# Learned estimates of DFT results for known or invented materials (not first-principles results)

Within ML-r2SCAN+U, TiPbAg2O4 in P2/m, no. 10 is found to have a bulk over shear modulus of 3.8.
Within ML-r2SCAN meta-GGA, LaNi3CuAs in P6/mmm is found to have a bulk over shear modulus of 3.0.
ZrCa2N3 in P-3m1, no. 164 was studied in ML-r2SCAN meta-GGA, where its bulk over shear modulus equals 1.6.
ZnWZr2 in P4/mmm, no. 123 was studied in ML-r2SCAN meta-GGA, where its bulk over shear modulus equals 3.0.
MoZrNi2O6 in R3, no. 146 was studied in ML-r2SCAN meta-GGA, where its bulk over shear modulus equals 2.7.
ZnB2Pb8SeS14 in P1, no. 1 was studied in ML-r2SCAN meta-GGA, where its bulk over shear modulus equals 2.0.
Mn3FeTe in Pm-3m, no. 221 was studied in ML-r2SCAN+rVV10, where its bulk over shear modulus equals 1.9.
Au6La2Mn in C2/m, no. 12 was studied in ML-r2SCAN meta-GGA, where its bulk over shear modulus equals 4.3.
ZrMn12B4Pd7 in Amm2, no. 38 was studied in ML-r2SCAN meta-GGA, where its bulk over shear modulus equals 1.9.
Within ML-r2SCAN meta-GGA, CaZnO2 in Pna21 is found to have a bulk over shear modulus of 4.9.
CdPt6Sc5 in Immm, no. 71 was studied in ML-r2SCAN meta-GGA, where its bulk over shear modulus equals 3.9.
Within ML-r2SCAN meta-GGA, Br2F in P-3m1, no. 164 is found to have a bulk over shear modulus of 2.0.
La4TaAl3 in R-3m, no. 166 was studied in ML-r2SCAN meta-GGA, where its bulk over shear modulus equals 2.0.
Within ML-r2SCAN meta-GGA, Na4WSe4S in P212121 is found to have a bulk over shear modulus of 2.0.
Within ML-r2SCAN meta-GGA, YTc2Fe2 in I4/mmm is found to have a bulk over shear modulus of 3.3.
Na6La4CeYTe6O6 in C2 was studied in ML-r2SCAN+rVV10, where its bulk over shear modulus equals 1.8.
Zn3NiSc2 in R-3m, no. 166 was studied in ML-r2SCAN meta-GGA, where its bulk over shear modulus equals 1.9.
YVO4 (yttrium vanadate) in I41/a, no. 88 was studied in ML-r2SCAN meta-GGA, where its bulk over shear modulus equals 2.4.
Within ML-r2SCAN meta-GGA, NiCu18Y5Ge18 in P-6m2, no. 187 is found to have a bulk over shear modulus of 2.5.
Gd3Sm2I5O5 in P-1, no. 2 was studied in ML-r2SCAN+rVV10, where its bulk over shear modulus equals 1.8.
PdSr2As in P21/m, no. 11 was studied in ML-r2SCAN meta-GGA, where its bulk over shear modulus equals 2.0.
Within ML-r2SCAN meta-GGA, RhCo2Zr6 in Immm, no. 71 is found to have a bulk over shear modulus of 3.4.
NaPt2Al in Cmcm was studied in ML-r2SCAN meta-GGA, where its bulk over shear modulus equals 2.6.
SrTa2TiNbSe6 in P63/mmc was studied in ML-r2SCAN meta-GGA, where its bulk over shear modulus equals 1.7.